Within ML-r²SCAN, the Ru impurity in Al at T = 550 K is found to have a grain boundary segregation free energy of -0.48 eV.

the S impurity in Al at T = 800 K was studied in ML-r²SCAN, where its grain boundary segregation free energy equals -1.03 eV.

the Ga impurity in HCP Co at T = 650 K was studied in ML-r²SCAN, where its grain boundary segregation free energy equals -0.17 eV.

the Te impurity in Ru at T = 750 K was studied in ML-r²SCAN, where its grain boundary segregation free energy equals -1.00 eV.

Within ML-r²SCAN, the Fe impurity in W at T = 900 K is found to have a grain boundary segregation free energy of -0.88 eV.

Re in Al at 400 K was studied in ML-r²SCAN, where its grain boundary segregation free energy equals -0.31 eV.

In in Cu at 450 K was studied in ML-r²SCAN, where its grain boundary segregation free energy equals -0.57 eV.

the Cl impurity in Al at T = 550 K was studied in ML-r²SCAN, where its grain boundary segregation free energy equals -1.41 eV.

the Rh impurity in Al at T = 800 K was studied in ML-r²SCAN, where its grain boundary segregation free energy equals -0.51 eV.

Within ML-r²SCAN, Au in Cu at 400 K is found to have a grain boundary segregation free energy of -0.34 eV.

Within ML-r²SCAN, the Mn impurity in Ni at T = 450 K is found to have a grain boundary segregation free energy of -0.22 eV.

Within ML-r²SCAN, the Mn impurity in Ag at T = 600 K is found to have a grain boundary segregation free energy of -0.01 eV.

the Ti impurity in Ta at T = 600 K was studied in ML-r²SCAN, where its grain boundary segregation free energy equals -0.41 eV.

the Cl impurity in Al at T = 450 K was studied in ML-r²SCAN, where its grain boundary segregation free energy equals -1.41 eV.

the Cd impurity in Cu at T = 500 K was studied in ML-r²SCAN, where its grain boundary segregation free energy equals -0.51 eV.

Sb in Pd at 500 K was studied in ML-r²SCAN, where its grain boundary segregation free energy equals -0.38 eV.

Within ML-r²SCAN, the S impurity in Au at T = 400 K is found to have a grain boundary segregation free energy of -0.72 eV.

the Re impurity in Al at T = 700 K was studied in ML-r²SCAN, where its grain boundary segregation free energy equals -0.29 eV.

Within ML-r²SCAN, the K impurity in Ru at T = 700 K is found to have a grain boundary segregation free energy of -1.71 eV.

K in Pd at 550 K was studied in ML-r²SCAN, where its grain boundary segregation free energy equals -0.98 eV.

F in Co at 900 K was studied in ML-r²SCAN, where its grain boundary segregation free energy equals -1.24 eV.

the Cl impurity in Al at T = 750 K was studied in ML-r²SCAN, where its grain boundary segregation free energy equals -1.40 eV.

the Co impurity in Ru at T = 750 K was studied in ML-r²SCAN, where its grain boundary segregation free energy equals -0.33 eV.

Na in Ti at 700 K was studied in ML-r²SCAN, where its grain boundary segregation free energy equals -0.26 eV.